These calculated values have been blurred a little, so none is exact.

At the approximate HSE06 + spin-orbit coupling level, the hole barrier from the first layer into the second for the MgSe0.375S0.625/GaSb0.25As0.75 heterojunction on InP(110) is about -2.24 eV.
The approximate r2SCAN functional places the migration barrier (within the (0 0 1) plane) for Li diffusing interstitially in ordered In0.5Ga0.5As (No. 115, ordered zinc-blende, +1 charge state) at 0.5 eV.
Property: shift of the electron barrier; system: an atom of phosphorus inserted among 1 Ti, 2 Ge and 4 Si neighbours in a void of the amorphous Ti0.50(Si,Ge)0.50 contact film on Si0.5Ge0.5 (sample no. 14, site no. 1); approximate r²SCAN (VASP, relaxed, cells: 2) value: 0.12 eV.
Using approximate r2SCAN, we find that the metastable transition level above valence band (+2/+1) for the (C_O–Y_Hf) defect complex in ordered Hf0.5Zr0.5O2 (No. 7, ordered arrangement of the alloy atoms) is about 2.6 eV.
If you need the lowest energy found relative to the nearest pair (charge -3, 4.63 Å apart) for the (Ca_Zr–N_O) defect complex in monoclinic zirconia (No. 14), approximate r2SCAN gives -0.25 eV.
Q: What is the approximate r2SCAN unrelaxed work of separation for the interface between crystalline ZrAlC2 and a-HfSiO4 (remark: a learned potential made the glass)? A: 2.51 J/m².
We consider F migration by the interstitial mechanism in Ru (P63/mmc, hcp), for which the approximate r2SCAN migration barrier (along [0 0 1]) is about 0.57 eV.
Evaluating the transition level above valence band (-2/-4) for the (C_O–C_O) defect complex in alpha-quartz silica (No. 154) (remark: C_O–C_O(-2) has rearranged away from the named sites; C_O–C_O(-4) may not be converged) with approximate PBE0 gives about 8.5 eV.
What does approximate r2SCAN give for the migration barrier (in all three dimensions) of diffusion of Ta-site Co via Ta vacancies in tantalum (No. 229, bcc)? about 1.84 eV.
The approximate HSE06 data give the transition level below conduction band (+3/+1) for the (Hf_In–V_O) defect complex in IGZO (No. 10, ordered arrangement of the alloy atoms) as 0.25 eV.
The top of the highest hop in which the guest moves obtained with approximate HSE06 for diffusion of Si-site C via Si vacancies in silicon (-1 charge state, unpaired electrons: 1) is 2.52 eV.
With the approximate r2SCAN functional, the top of the highest hop in which the guest moves for diffusion of O-site S via O vacancies in hafnium oxide (No. 29, polar orthorhombic, +2 charge state) works out to 0.5 eV.
If you need the migration barrier (in all three dimensions) for Mn diffusing interstitially in carbon (No. 227, diamond-cubic, +1 charge state), approximate r2SCAN gives about 1.7 eV.
The approximate HSE06 value of the transition level above valence band (+1/0) for the (Be_B–C_N) defect complex in hexagonal boron nitride is about 0.05 eV.
We consider a TiAl (101)/TiSi-terminated Mn5Si3-structured Ti5Si3 (10−11) stack, for which the approximate r²SCAN+rVV10 work of separation is 3.34 J/m².
[approximate HSE06 (Ansatz, on a learned potential's structure, mesh ang: 24)] The segregation energy per defect for a Σ11(113) Ir grain boundary with O segregated to interstitial site 1 is -1.90 eV.
Estimated electron barrier for C15 PrMg2 (100)/tetragonal AlGaAs2 (001) [zincblende (100)] (remark: this method failed a lab check: a barrier's change between two metals on one substrate; 4f levels left out) (approximate r²SCAN+rVV10 with HSE06 band edges): about 0.60 eV.
